Compound  Space group  System  Functional  Result
BaCo$_{2}$(PO$_{4}$)$_{2}$  R$\bar{3}$  -  ML-r2SCAN+U  widest phononic band gap 311 cm⁻¹
Rb2Ba2Mn3TeO12  P-3m1  -  ML-r2SCAN+U  m$_{h}$* along c 9.2 m0
Pt$_{2}$IrGe  Imm2  neutral Ge vacancy, Ge-rich  ML-r2SCAN meta-GGA  net moment change -0.01 Bohr magnetons
Y$_{3}$Al$_{5}$SnGeO$_{16}$  I4mm  -  ML-r2SCAN and HSE06  total integrated IR intensity 18972 km/mol
YCo$_{3}$  R$\bar{3}$m  -  ML-r2SCAN meta-GGA  imaginary dielectric function ε$_{2}$ (interband only) at 1 eV 45.6
ordered Ta$_{1.5}$Nb$_{1.5}$Pt  R32  -  ML-r2SCAN meta-GGA  minimum unscreened plasma energy over polarizations 2.82 eV
Sn$_{5}$(AsO$_{4}$)$_{4}$  P$\bar{1}$  -  ML-r2SCAN+U shifted to the HSE06 gap  limiting efficiency of a 0.5-micrometre-thick solar cell based on the direct absorption spectrum 0.5 %
Ca$_{9}$Sb$_{3}$N$_{2}$  P$\bar{3}$m1  -  ML-r2SCAN+rVV10  reflectivity for light of wavelength 633 nm 19.1 %